Estimated by a model fitted to DFT

With ML-predicted HSE, we obtain for substitutional Nb on the Al site paired with Cu in an interstitial position in alpha-Al2O3 a binding energy (positive if they attract) (Nb_Al(0) + Cu_i(+1) → Nb_Al–Cu_i(+1)) of 0.78 eV.
With estimated r²SCAN, we obtain for Re diffusing interstitially in bulk 2H-MoS2 (P6_3/mmc) (3+ charge state) a migration barrier of 1.43 eV.
With ML-estimated HSE, we obtain for substitutional Cl on the O site paired with substitutional Ti on the La site in hexagonal La2O3 (P-3m1) a binding energy (positive if they attract) (Fermi level at the conduction band's bottom) of 0.83 eV.
With surrogate HSE, we obtain for a vacancy of Si next to interstitial Na in α-quartz SiO2 (P3221) a binding energy (positive if they attract) (v_Si(-3) + Na_i(+1) → v_Si–Na_i(-2)) of 4.91 eV.